Formula, Functional, Remark, Result
"Er5Si3 deposited on Si(111), with interfacial S", ML-r2SCAN, -, interfacial energy -0.40 J/m²
orthorhombic Si2N2O(010)/rhombohedral RbNdS2(10-14), ML-r2SCAN+rVV10 with HSE06 band edges, 4f levels left out, VBM of Si2N2O relative to RbNdS2 -0.75 eV